ML-HSE06 + SOC gives Si0.78125Ge0.21875/Si0.96875Sn0.03125 on Si0.75Ge0.25(110) (remark: this method failed a lab check) a barrier height for holes going from Si0.78125Ge0.21875 to Si0.96875Sn0.03125 of 0.07 eV.

ML-DFT-r2SCAN gives intermetallic Eu2Ni2Ir (space group Immm, no. 71) a formation energy per atom of -0.31 eV per atom.

an ML model of a learned potential predicts that non-crystalline (SiO2)0.65(SrO)0.18(MgO)0.17 has a mass density (ρ) of 2.81 g/cc.

ML-DFT-r2SCAN predicts that NbRhAuAl (space group P4mm) has a formation energy per atom of -0.58 eV per atom.

ML-DFT-r2SCAN gives LuNO4 (space group I-4, no. 82) a formation energy per atom of -1.61 eV per atom.

ML-r2SCAN+rVV10 predicts that AgAlGeTe4 (space group I-4, no. 82) has an effective mass of holes of 0.52 m0.

ML-DFT-r2SCAN gives the (110) surface of NaLi3In6S11 (space group P21) an E_surf of 0.46 J/m2.

ML-r2SCAN+U predicts that the (001) surface of BeFe2O4 (space group Pnma) (from the bulk band edges) has an ionisation energy of 6.72 eV.

ML-DFT-r2SCAN predicts that NiGa on top of In2AsP (001) has a specific interfacial energy of 0.86 J/m2.

ML-DFT-r2SCAN gives ZrSi on top of Cd2SeTe (110) a specific interfacial energy of 0.50 J/m2.

ML-DFT-r2SCAN gives O11Sb2Te4 (space group P2_1/c, no. 14) an electronic part of the relative permittivity (ε_el) of 4.58.

ML-DFT-r2SCAN gives the (001) surface plane of yttrium indium telluride Y5In2Te2 (space group Cmce, no. 64) an E_surf of 0.83 J/m2.

ML-r2SCAN+rVV10 with HSE06 band edges predicts that P63mc Ru7B3(0001) on Fm-3m CaF2(111) (remark: this method failed a lab check) has an n-type Schottky barrier of 3.49 eV.

ML-DFT-r2SCAN predicts that the (021) surface plane of intermetallic LaZn2Al (space group Cmcm, no. 63) has a WF of 3.23 eV.

an ML model of a dielectric-dependent hybrid + SOC gives the interface of K0.5Na0.5TaO3 with K0.5Na0.5SbO3 grown on KTaO3(001) (remark: this method failed a lab check) a barrier height for electrons going from K0.5Na0.5TaO3 to K0.5Na0.5SbO3 of -2.19 eV.

ML-DFT-HSE06 gives the (20-1) surface plane of Sb2S5 (diantimony pentasulfide) (space group C2/m, no. 12) (from the bulk band edges) an ionisation energy of 5.82 eV.

ML-r2SCAN with HSE06 band edges gives Zr2Ni on top of Ge (110) (remark: this method failed a lab check) an n-type Schottky barrier of 0.55 eV.

ML-DFT-r2SCAN predicts that the (103) surface plane of lanthanum ruthenium germanide LaRu2Ge2 (space group I4/mmm, no. 139) has a WF of 4.04 eV.

ML-HSE06 + SOC gives the interface of GaAsSb (56.25% Sb) with Al0.25Ga0.75As0.5Sb0.5 grown on AlSb(001) (remark: this method failed a lab check) a barrier height for holes going from GaAs0.4375Sb0.5625 to Al0.25Ga0.75As0.5Sb0.5 of 0.14 eV.

ML-DFT-r2SCAN predicts that an amorphous SiO2–HfO2 dielectric stack incorporating a layer of Pr–Te–O with cation fractions of 50% Pr and 50% Te (remark: a learned potential made the glass; this method failed a lab check; the HfO2 is largely crystalline) has a gate threshold voltage shift of -0.595 V.

ML-DFT-r2SCAN gives a dilute Ag solute in bcc vanadium metal a dissolution energy from the elemental solute of 0.99 eV.

ML-DFT-r2SCAN gives the InW/amorphous ZrO2 interface, with 2 interfacial O atoms per nm² (remark: a learned potential made the glass) an unrelaxed work of adhesion of 1.64 J/m2.

ML-r2SCAN+rVV10 with HSE06 band edges gives GdNbO4 (110) on top of BaTiF6 (11-20) (remark: 4f levels left out) a barrier height for holes going from GdNbO4 to BaTiF6 of 3.41 eV.

ML-DFT-r2SCAN gives non-crystalline (ZnO)0.455(TiO2)0.409(Al2O3)0.136 (remark: a learned potential made the glass) a low-frequency dielectric constant of 17.0.